Surrogate-model predictions

wurtzite ZnO, Hf$_{\mathrm{Zn}}$–Zr$_{\mathrm{Zn}}$
functional: ML-estimated HSE06
binding energy (positive if they attract) (Hf_Zn(+2) + Zr_Zn(+2) → Hf_Zn–Zr_Zn(+4)): -1.67 eV